Machine-learning estimates, not calculations

surrogate HSE06 run on beta-Ga2O3 (space group C2/m), As on O's site next to F on O's site (remark: shallow levels aren't counted) finished: thermodynamic +4/+2 level above the valence band = 1.37 eV
ML-HSE06 run on c-BN, C in place of one N atom next to Cl substituting for N (remark: shallow levels aren't counted) finished: +1/-1 charge-state transition energy above the VBM = 5.57 eV
estimated HSE06 run on 4H-SiC, complex of arsenic replacing a silicon atom and magnesium substituting for silicon (remark: shallow levels aren't counted) finished: (0/-1) level measured from the valence band maximum = 0.8 eV
ML-predicted HSE06 run on polar orthorhombic HfO2, nearest-neighbour configuration of K at an interstitial site and substitutional Sr on the Hf site (remark: shallow levels aren't counted) finished: energy of the +2/+1 transition above the valence band top = 0.54 eV